Estimated by a model fitted to DFT

ML-r²SCAN+rVV10 predicts that a film of face-centered cubic Ag(111) on tetragonal Sr3Ti2O7(001) (remark: this method failed a lab check: work of separation) has a work of separation of 0.7 J/m².
ML-r²SCAN+rVV10 gives a film of body-centered cubic K(100) on orthorhombic GeS(001) (remark: this method failed a lab check: work of separation) a work of separation of 0.79 J/m².
ML-r²SCAN+rVV10 predicts that a film of monoclinic HgCdO2(100) on rhombohedral NaTlO2(10-14) has a work of separation of 1 J/m².
ML-r²SCAN+rVV10 gives a film of hexagonal Mg(10-11) on orthorhombic RbO(001) (remark: this method failed a lab check: work of separation) a work of separation of 0.23 J/m².